Estimated by a model fitted to DFT

ML-predicted DFT-HSE06 run on rhombohedral perovskite LaAlO3, complex of a B substitutional on La and vanadium in an interstitial position (remark: shallow levels aren't counted) finished: (-/2-) level relative to the valence band maximum = 4.6 eV
ML-DFT-HSE06 run on Si, Ag_{Si}-C_{Si} complex finished: binding energy Eb (isolated defects minus complex) for (Ag_{Si}-C_{Si})′ formed from Ag_{Si}′ + C_{Si}^× = 0.91 eV
estimated DFT-HSE06 run on alpha-Al2O3, B_{Al}-H_{i} complex (remark: shallow levels aren't counted) finished: (+/-) level relative to the valence band maximum = 5.24 eV
ML-DFT-HSE06 run on SiC [F-43m], Sn migration by the vacancy mechanism, 3C, on C's site, paired with a vacancy of C, charge -2 finished: migration barrier = 5.31 eV
ML-predicted DFT-HSE06 run on C [Fd-3m], Be_{i}-H_{i} complex finished: binding energy Eb (isolated defects minus complex) for (Be_{i}-H_{i})^• formed from Be_{i}^• + H_{i}^× = 1.36 eV
estimated DFT-HSE06 run on argutite (GeO2), Ge_{i}-K_{i} complex finished: binding energy Eb (isolated defects minus complex) for neutral defects = 0.63 eV
surrogate DFT-HSE06 run on alpha-quartz SiO2 [P3221], Ge on Si's site next to interstitial Cu finished: binding energy Eb (isolated defects minus complex) for (Ge_{Si}-Cu_{i})^• formed from Ge_{Si}^× + Cu_{i}^• = 0.1 eV
ML-DFT-HSE06 run on GaAs, Cl_{As}-Hf_{Ga} complex finished: binding energy Eb (isolated defects minus complex) for Fermi energy at the conduction band edge = 0.7 eV
ML-estimated DFT-HSE06 run on GaN, K_{Ga}-Na_{Ga} complex finished: binding energy Eb (isolated defects minus complex) for Fermi energy at the conduction band edge = -1.45 eV
ML-DFT-HSE06 run on HfO2 [Pca2_1], Mn_{Hf}-V_{Hf} complex (remark: shallow levels aren't counted) finished: (4-/5-) level relative to the valence band maximum = 2.9 eV
surrogate DFT-HSE06 run on HfZrO4 [Pc], Be on Hf's site next to Na on Hf's site, an ordered alloy (remark: shallow levels aren't counted) finished: (-/2-) level relative to the valence band maximum = 1.61 eV
ML-predicted DFT-HSE06 run on bixbyite In2O3 [Ia-3], Li on In's site next to interstitial F finished: binding energy Eb (isolated defects minus complex) for (Li_{In}-F_{i})^× formed from Li_{In}^× + F_{i}^× = 1.2 eV
ML-DFT-HSE06 run on A-La2O3, Al_{La}-K_{i} complex finished: binding energy Eb (isolated defects minus complex) for neutral defects = 0.91 eV
estimated DFT-HSE06 run on C-type Sc2O3, Fe_{i}-Na_{i} complex (remark: shallow levels aren't counted) finished: (2+/+) level relative to the valence band maximum = 3.74 eV
surrogate DFT-HSE06 run on beta-Ga2O3 [C2/m], Zn_{Ga}-Mn_{i} complex finished: binding energy Eb (isolated defects minus complex) for Fermi level at the host's own trapped hole's level = 0.66 eV
estimated DFT-HSE06 run on cubic Y2O3 [Ia-3], V_{O}-Mn_{i} complex finished: binding energy Eb (isolated defects minus complex) for neutral defects = 0.73 eV